A fitted model's guesses for possibly hypothetical materials (not simulated directly)

ML-r2SCAN+rVV10 predicts that monolayer GeS in contact with Ta (110) has an unrelaxed separation energy per unit area of 5.05 J/m².
ML-r2SCAN+rVV10 gives monolayer InSe in contact with TaN (100) an unrelaxed separation energy per unit area of 2.59 J/m².
ML-r2SCAN+rVV10 predicts that monolayer PtSe2 in contact with PtTe has an unrelaxed separation energy per unit area of 0.35 J/m².
ML-r2SCAN+rVV10 predicts that monolayer TiS3 in contact with Rh (100) has an unrelaxed separation energy per unit area of 3.23 J/m².
ML-r2SCAN+rVV10 gives monolayer BiOBr in contact with graphite an unrelaxed separation energy per unit area of 0.26 J/m².
ML-r2SCAN+rVV10 gives monolayer antimonene in contact with Mo (100) an unrelaxed separation energy per unit area of 4.33 J/m².
ML-r2SCAN+rVV10 gives monolayer MoS2 on Co(0001) an unrelaxed separation energy per unit area of 1.32 J/m².
ML-r2SCAN+rVV10 gives monolayer WSSe (S side down) in contact with HfN (100) an unrelaxed separation energy per unit area of 1.42 J/m².